Estimates for ideal, clean interfaces

crystal  method  remark  W_sep [J m-2]
film of Ca(111) on LiNbO3(11−20) (lithium niobate structure)  surrogate r2SCAN+rVV10  this method failed a lab check: a work of adhesion's change between two substrates  1.92
LaMg3(100) on a Ca4Sb2O(001) substrate  surrogate r2SCAN+rVV10  this method failed a lab check: work of separation  0.81